Surrogate-model predictions

Within ML-predicted r2SCAN+rVV10, Fd-3m LaPt2(111) on P63/mmc Ru(0001) is found to have an interface separation energy of 3.59 J/m2.
tantalum(111) (Im-3m)/Pt2Te3(0001) (R-3m) was studied in ML-predicted r2SCAN+rVV10, where its interface separation energy equals 2.08 J/m2.
zinc telluride (110) (F-43m)/zinc tin antimonide (100) (I-42d) was studied in ML-predicted r2SCAN+rVV10, where its interface separation energy equals 0.36 J/m2.
NaHoS2(10-14) (R-3m)/lanthanum aluminate (110) (Pm-3m) was studied in ML-predicted r2SCAN+rVV10, where its interface separation energy equals 0.94 J/m2.
rubidium oxide (110) (Fm-3m)/Ba2HfS4(001) (I4/mmm) was studied in ML-predicted r2SCAN+rVV10, where its interface separation energy equals 0.59 J/m2.
Fm-3m ThGe(100) on P63/mmc AuSn(10-11) was studied in ML-predicted r2SCAN+rVV10, where its interface separation energy equals 1.89 J/m2.
Within ML-predicted r2SCAN+rVV10, P213 RhSi(110) on Fm-3m Li2Te(110) (remark: this method failed a lab check: work of separation) is found to have an interface separation energy of 0.88 J/m2.
tantalum nitride (100) (Fm-3m)/manganese antimonide (10-10) (P63/mmc) was studied in ML-predicted r2SCAN+rVV10, where its interface separation energy equals 1.18 J/m2.